{"formula": "BaCrO₅SF", "sg": "#61", "xc": "ML-r²SCAN", "cell volume per atom [Å^3/atom]": 13}